Estimates, from a fitted model

# ML-estimated refractive index n; ML-estimated Debye temperature [kelvins]; ML-estimated thermal expansion coefficient [10⁻⁶/K]; ML-estimated volume per atom [Å³]; ML-estimated shear modulus [gigapascals]
P-1 AlH2BaO2F3, 1.5 382 18.4 11.2 31.2
YTlF4, 1.7 253 19.7 16.4 24.1
KGa(MoO4)2, 1.8 304 19.8 16.0 20.0
RbSc(GeO3)2, 1.7 438 8.4 14.4 45.1
NaTi2InO6, 2.2 543 10.3 11.4 72
Al2Zn3Ge6O18, 1.7 500 2.5 12.4 52
CaCdSiO4, 1.8 457 8.4 12.9 46.1
Li0.03ZrCH2.97O5, 1.7 406 17.1 10.2 23.1
Zn2Fe4SnO10, 2.3 523 8.6 10.8 68
Ca1.03Mn0.84Mg0.115Co0.0015Fe0.0135C2O6, 1.7 509 13.1 11.0 41.2
PdCl4, 2.4 166 26.4 24 7.8
Ni2H3ClO3, 1.8 406 15.4 10.3 29.1
Ba4Tl2N4S, 2.8 178 16.5 24 19.8
CsPrInClO7, 1.7 262 21.5 16.8 21.0
CeSeO4F, 1.7 337 12.2 14.8 31.4
NiAl2Cl8, 1.7 201 23.5 25 7.8
C2/c BaCr2Ge2O8, 1.9 415 7.8 13.4 45.2
GdTiCl7, 1.9 192 23.0 27 9.8
C2Ca4Co4H6MgO18, 1.8 477 14.6 10.1 38.7
K2Mg2Mo3O12, 1.7 318 19.9 15.9 20.2
K2Se0.85Te0.15O4, 1.5 276 35.4 17.1 14.2
MnK4(ClO)2, 1.6 261 26.7 23 14.2
ZnP, 3.6 380 10.7 17.5 49.2
Rb3OI, 1.8 154 28.8 34 9.8
F14Ga3K5, 1.4 303 26.4 14.7 17.4
Rb3Na2N2Cl3O13, 1.5 248 41.4 16.1 10.6
Al0.26Ga0.74N, 2.3 677 4.1 11.2 119
NH4CuF3, 1.5 353 23.5 8.7 14.4